Estimated by a model fitted to DFT

Task: estimate the surrogate r2SCAN+rVV10 result for I-42m Cu2WS4(001) on P63mc ZnO(10-10).
Answer: work of separation 0.42 J/m²

Q: What does surrogate r2SCAN+rVV10 give for a CoPt(001)/Sr$_3$P$_2$O$_8$(01-15) stack (remark: this method failed a lab check: work of separation)?
A: The work of separation is 1.13 J/m².

Q: What does surrogate r2SCAN+rVV10 give for a rhombohedral LaAlO$_3$(10-14)/ScAlO$_3$(001) stack?
A: The work of separation is 3.36 J/m².

Q: What does surrogate r2SCAN+rVV10 give for a Mn$_5$Ge$_3$(10-10)/Al(111) stack?
A: The work of separation is 2.15 J/m².

Task: estimate the surrogate r2SCAN+rVV10 result for the CuZn(110)–TiAl-terminated Ti$_3$AlN(001) interface (remark: this method has passed no lab check, and failed one on pairs that react).
Answer: work of separation 2.79 J/m²

Q: What does surrogate r2SCAN+rVV10 give for a NbO(110)/Li$_3$NbO$_4$(110) stack (remark: this method failed a lab check: work of separation)?
A: The work of separation is 1.46 J/m².

Task: estimate the surrogate r2SCAN+rVV10 result for P4/mmm FePt(101) on Pnma Ni2Ge(100).
Answer: work of separation 2.96 J/m²

Q: What does surrogate r2SCAN+rVV10 give for I4/mmm MoSi2(101) on Fm-3m Cu(110)?
A: The work of separation is 3.35 J/m².